According to ML-DFT-r2SCAN, orthorhombic Tb$_4$Sm$_4$BiAs$_4$N in #38 has a reflectance (550 nm) of 35.1 %.
According to ML-r2SCAN + SOC, H2NO3RbS in Pbcm has a conduction spin splitting coefficient α of 0.0000 eV Å.
According to ML-DFT-r2SCAN, MoCr3Ni12 in P4/mmm has a density of 8.88 g/cm³.
At the ML-r2SCAN+U level, Tl2Pb2Cu2GeSiO8 in P21 shows an elastic constant (C12) of 21 GPa.
At the ML-DFT-r2SCAN level, hexagonal YMgNi in #194 shows a rms Fermi velocity of 4.14 ×10⁵ m/s.
At the ML-DFT-r2SCAN level, hexagonal Ca$_2$YMg$_8$Zr in #174 shows a Young's modulus of 54 GPa.
At the ML-DFT-r2SCAN level, Zr6TiB2 in P-62m shows a hydrostatic bulk modulus of 114 GPa.
At the ML-DFT-r2SCAN level, tetragonal RbNbN$_2$ in #122 shows an estimated gap slope with log volume of -1.53 eV.